Estimated by a model fitted to DFT

{"formula": "GaSb(100)/ZnTiO3(0001) junction", "xc": "ML-predicted r2SCAN+rVV10", "ideal work of separation (W_sep) [J m⁻²]": 0.86}
{"formula": "IrGe4(10-11)/CaTi2O4(001) junction", "xc": "ML-predicted r2SCAN+rVV10", "ideal work of separation (W_sep) [J m⁻²]": 1.64}
{"formula": "P63/mmc NbSe2(0001) on F-43m HoNiSb(110)", "xc": "ML-predicted r2SCAN+rVV10", "remark": "this method failed a lab check: work of separation", "ideal work of separation (W_sep) [J m⁻²]": 1.39}
{"formula": "Fm-3m LiH(100) on Pa-3 ZnSe2(100)", "xc": "ML-predicted r2SCAN+rVV10", "ideal work of separation (W_sep) [J m⁻²]": 0.38}